Estimates for ideal, clean interfaces

Calculations on a film of I4/mcm Fe$_{2}$B(211) on Pmmn Cu$_{3}$Sn(100) with ML-r2SCAN+rVV10 yield a separation work of 3.1 J m⁻². With ML-r2SCAN+rVV10, we obtain for F-43m BAs(100) on Ibam Ba2ZnAs2(010) a separation work of 1.3 J m⁻².